Estimates, from a fitted model

Table. ML-estimated shear modulus [gigapascals].
AlHS2 | 19
ZrN2 | 170
KB$_{3}$Br$_{10}$ | 4.1
Nd0.7Sm0.3 (P63/mmc) | 17
Nb$_{0.9}$Ru$_{1.1}$ | 70
Mn$_{2.43}$Pb$_{0.47}$Ba$_{0.12}$Al$_{1.98}$Ge$_{0.25}$Si$_{2.75}$O$_{12}$ | 90
Hg1.25Cd0.75NF | 20
SrHo$_{2}$Ga$_{2}$O$_{7}$ (#139) | 90